Surrogate-model predictions

surrogate r²SCAN+rVV10 gives Cmcm BaZnOS(110) on F-43m ErAuSn(110) a work of separation of 1.9 J/m².
surrogate r²SCAN+rVV10 predicts that a film of NaCl-type indium monotelluride (111) on hexagonal tantalum diboride (10$\bar{1}$1) has a work of separation of 1.2 J/m².
surrogate r²SCAN+rVV10 predicts that I4/mmm TiH2(101) on P4/mmm BaNb4O6(001) has a work of separation of 1.3 J/m².
surrogate r²SCAN+rVV10 predicts that a film of D0a Cu$_3$Al (001) on tetragonal tungsten disilicide (001) has a work of separation of 3 J/m².
surrogate r²SCAN+rVV10 predicts that a film of rhombohedral Ga$_3$PO$_7$ (11$\bar{2}$0) on cubic gallium phosphide (110) has a work of separation of 1.7 J/m².
surrogate r²SCAN+rVV10 gives a film of cubic YMg (100) on hexagonal zinc oxide (11$\bar{2}$0) (remark: this method failed a lab check: work of separation) a work of separation of 3.4 J/m².
surrogate r²SCAN+rVV10 gives a film of cubic NiMnSb (100) on orthorhombic iridium monosilicide (101) a work of separation of 3.1 J/m².
surrogate r²SCAN+rVV10 gives Fm-3m Au(110) on R-3m NiBr2(0001) (remark: this method failed a lab check: work of separation) a work of separation of 0.5 J/m².